Surrogate-model predictions for real and hypothetical materials (not first-principles results).

| Crystal | Space group | Case | Method | Remark | Result |
|---|---|---|---|---|---|
| La3IrScO | P21/m | - | ML-r2SCAN+rVV10 | - | B0 49.9 GPa |
| SrGeO3/Na0.5Ag0.5TaO3 on BaSnO3(001) | - | - | an ML model of a dielectric-dependent hybrid+SOC | this method failed a lab check | ΔEc (Na0.5Ag0.5TaO3 relative to SrGeO3) 1.55 eV |
| a-Ge43Te29Se17S11 | - | - | ML-r²SCAN | a learned potential made the glass | static k value 20.8 |
| amorphous Tm0.8Nb0.2O1.7 on Si | - | - | ML-r2SCAN with hybrid band edges | a learned potential made the glass; this method failed a lab check; 4f levels left out | electron barrier height 1.22 eV |
| monoclinic Rb2Zn2Si8O19 | C2 | - | ML-r2SCAN+rVV10 | - | predicted band gap 4.83 eV |
| 1L WSSe (S side down) supported on HfTe2 | - | - | ML-r2SCAN+rVV10 with HSE06 band edges | this method failed a lab check | Schottky barrier to the conduction band 0.84 eV |
| a-ZrO2-La2O3-HfO2-Nb2O5 (molar ratio 52.8:15.3:24.5:7.4) | - | - | ML-r²SCAN | a learned potential made the glass | static k value 23.3 |
| orthorhombic Si3Sn2Pb4S18 | P212121 | - | ML-r²SCAN | - | r2SCAN-BTE orientationally averaged lattice thermal conductivity at 300 K in the isotopically pure limit 0.42 W/m-K |
| Br in Ru at 650 K | - | - | ML-r²SCAN | - | Gibbs energy of GB segregation -1.57 eV |
| amorphous WO3-doped ZnO (16 mol% WO3) | - | - | ML-r²SCAN | a learned potential made the glass | static k value 14.1 |
| orthorhombic BaCdInSbI3 | Pna21 | - | ML-HSE | - | predicted band gap 1.18 eV |
| Pd | - | dilute Sn impurity | ML-r²SCAN | - | solution enthalpy referenced to the pure solute element -2.04 eV |